Crystal  Symmetry  Method  Electrical resistivity at 300 K [micro-ohm cm]
MgRu2Si2  I4/mmm  ML-DFT (r2SCAN)  20.7
O6RuSr3  P2_1/c  ML-DFT (r2SCAN)  160
Cu2DySi2  P-3m1  ML-DFT (r2SCAN)  10.5
AuC2PtTi3  P2/m  ML-DFT (r2SCAN)  34.1